Values estimated by a neural network for possibly hypothetical materials.

1. Ba3 Cu1 Pd1 (P2$_1$/m, monoclinic): ML-r2SCAN bandwidth of hyperbolic dispersion 0.000 eV
2. C$_3$H$_9$Li$_2$NO$_7$S (P-1, triclinic): ML-r2SCAN+rVV10 Poisson's ratio σ 0.311
3. Fe2 O8 Pd3 (C2/m, monoclinic): ML-r2SCAN+U shifted to the HSE06 gap RI at 589 nm 3.49
4. As2 Bi1 La6 Se3 (C2/m, monoclinic): ML-r2SCAN+rVV10 heat of formation with spin-orbit effects included -1.98 eV/atom